Estimated by a model fitted to DFT

Crystal & System & Method & Result \\
\hline
ferroelectric orthorhombic HfO2 & C_O-In_Hf complex & ML-estimated HSE06 & binding energy associated with C_O(+4) + In_Hf(-1) → C_O–In_Hf(+3) 1.41 eV \\
bixbyite In2O3 & Sn_In-N_i pair & ML-HSE06 & binding energy of the +3 complex -0.73 eV \\